Machine-learning estimates, not calculations

zinc-blende AlAs (F-43m), C on As's site next to Ge on Al's site by ML-HSE06 hybrid DFT → binding energy (n-type limit, EF = Ec, isolated defects minus complex) 0.48 eV
4H-SiC, N–Sb complex (NC–SbSi) by ML-predicted HSE06 hybrid DFT → binding energy (N(C)^{•} + Sb(Si)^{•} -> (N(C)-Sb(Si))^{••}, isolated defects minus complex) -0.71 eV